Estimates, from a fitted model

Columns: ML-estimated Young's modulus [GPa]; ML-estimated volume per atom [Å³ per atom]; ML-estimated highest optical mode frequency [cm⁻¹]; ML-estimated coefficient of thermal conductivity [W/(m K)]; ML-estimated Debye temperature [kelvins]
Ti4VC4Ge = 341 11.27 716 23.8 713
CuO3N7H8 = 23.6 9.18 3403 1.89 315
Zr3Nb2C3As2 = 278 14.66 614 13.1 474
Hf4ScC4O = 382 12.60 695 29.0 512
HfTi6Ni9Sb9 = 152 18.16 289 4.42 362
ZrTiWC3 = 470 11.12 700 18.1 674
CoCl3 = 35.1 21.5 382 1.89 228
Te0.6638W0.2213Cr0.112O0.0018 = 49.0 25.6 280 3.45 148
As2Cr = 195 16.08 319 6.4 431
La0.71Ho2.29NbO7 = 194 13.51 851 0.89 434
Y6Mg3Si2Ge8 = 126 20.8 333 14.5 357
NiBe12 = 265 8.23 787 76 1024
Ti3Si0.39Ge0.61C2 = 317 12.16 683 32.1 729
La3Nb0.2Ta0.8O7 = 169 15.04 820 1.20 402
NiZrMoC3 = 346 10.62 850 16.0 617
CsNbS2O7 = 39.8 16.73 1149 1.52 259
Ba(HS)2 (P-3m1) = 25.3 22.0 2848 2.63 198
Y5Sb4Cl2 = 77 28.1 230 1.81 249
Mn2AlGe0.3B1.7 (Cmmm) = 234 10.04 785 10.3 596
Ta2Ge0.8N2.2 (Pnma) = 314 12.18 690 12.5 416
Li2In2Te3Se (C2) = 30.9 30.3 337 2.23 184
Rh2AuC = 168 12.89 602 32.9 274
Yb1.7Sc0.3Si2O7 (C2/m) = 192 12.38 1049 4.08 506
Tm2Mn6Ge3Se15 = 59 23.3 276 1.12 224
Ba2Fe0.84Ni0.16 = 14.3 42.2 188 0.70 104
CeB3 (Pm-3m) = 259 11.97 940 25.7 549
Rh6Al = 335 13.74 293 76 466
FeAsPt = 104 14.67 249 4.00 227
Nb3.0366Ta2.0244Ge2.356N0.583 = 275 15.82 463 11.1 356
Ti0.92Hf0.08N = 455 9.81 621 46.7 775
Al4Fe = 171 14.71 415 9.9 529
SmCoRu3 = 153 15.78 281 13.1 260